Estimates, from a fitted model

Columns: ML-estimated smallest direct gap [eV]; ML-estimated formation enthalpy [eV per atom]; ML-estimated coefficient of thermal conductivity [W/(m K)]; ML-estimated bandgap [eV]; ML-estimated Debye temperature [K]
In₃Ca₃SrCs₃Te₁₀ = 2.1 -1.2 0.52 1.88 140
ScAgTe₂ = 1.1 -0.9 1.00 0.79 180
V₄KYO₁₂ = 3.6 -2.7 2.68 2.64 360
La₂S₃O₁₂ = 6.8 -2.4 2.61 7.42 360
MoS₁.₈₉Te₀.₁₁ = 1.6 -0.9 33.4 1.69 310
ClPZr = 1.8 -1.7 5.3 1.40 270
TbAgI₄ = 2.8 -1.2 0.416 2.95 120
NdSrCuSe3 = 2.2 -1.8 1.26 1.99 230
Rb₂SiZnTe₄ = 1.9 -0.75 0.70 1.86 150
Gd2CI2 = 1.2 -1.2 2.11 0.45 180
ordered Ca₀.₅Sr₁.₅Si = 0.9 -0.47 1.31 1.17 270
Fe₂Mn₂Se₇ = 0.9 -0.49 2.09 0.91 260
Ta0.4Hf0.6N0.5O1.5 = 2.8 -3.0 3.59 2.34 440
MoN₂ (R-3m, #166) = 1.7 -0.22 55 1.43 660
Ge0.98Ni0.02 = 0.75 0.01 7.9 0.67 340
GeS₀.₄₄Se₀.₅₆ = 1.3 -0.32 1.44 1.33 240
BaNaSbTe₄ (Pnma, #62) = 0.9 -0.8 0.60 0.92 140
AgTbCaSe₃ = 2.4 -1.7 1.05 2.09 230
Ga1.01Fe0.99O3 (C2/m) = 2.9 -2.0 9.3 2.28 560
Pb₀.₅Sr₀.₅Ti₀.₉₉Mn₀.₀₁O₃ = 3.5 -3.0 2.71 3.23 410
NdCs2Ta3O10 = 4.1 -3.1 1.30 3.76 330
MgP₂ = 2.3 -0.53 7.2 2.12 410
Ag₃In₃Eu₄Sr₃Se₁₅ = 1.4 -1.4 0.82 1.41 190
Al₆Te₁₀Pb = 1.8 -0.61 0.94 1.69 180